Estimates, from a fitted model

Columns: ML-estimated bandgap [eV]; ML-estimated thermal conductivity κ [W/(m K)]
AlN0.73Sb0.27: 1.5, 13.7
WSe1.41Te0.59 (#187): 1.4, 15.5
Ba1.712Sr0.1H2.618Br (P-3m1): 3.0, 1.71
BaNaLuSe3 (#63): 2.8, 1.38
LaMg2H7Zn: 2.7, 2.68
GeBiSe3: 0.66, 0.91
Ho(GaS2)3: 2.8, 1.26
Sc2CuS4: 1.1, 2.38